KZnSeF (P63mc) by ML-r2SCAN → valence-band hole effective mass 1.08 m_e
rhombohedral RbAsTe (R-3m, No. 166), I<sub>Te</sub> by ML-HSE06 (remark: further charges may be stable) → ε(+1/0) − E<sub>v</sub> 0.77 eV
triclinic Zr<sub>6</sub>Ti<sub>4</sub>Co<sub>5</sub>Ni<sub>6</sub> (P-1, No. 2) by ML-r2SCAN → estimated bandgap 0.00 eV
In5SnAs3Te (C2221), (601) surface by ML-r2SCAN+rVV10 → γ<sub>surf</sub> 0.61 J m-2
tetragonal Nb<sub>2</sub>Ru<sub>5</sub>ZnMn<sub>2</sub> (P4/mbm, No. 127), Ru hopping between interstitial positions, path: the easiest by ML-r2SCAN on a learned potential's paths → diffusion energy barrier 0.47 eV
tetragonal Be<sub>2</sub>Ga<sub>5</sub>Si<sub>2</sub>BAs<sub>10</sub> (I-4, No. 82) by ML-r2SCANh → estimated bandgap 1.83 eV
YNb3Al2O10 (C2/c), Y and Nb on each other's sites, charge: 0 by ML-r2SCAN → antisite pair formation energy (nearby sites) 2.93 eV
Mg (Im-3m), dilute Y solute by ML-r2SCAN → heat of solution with respect to the pure elemental solute 0.23 eV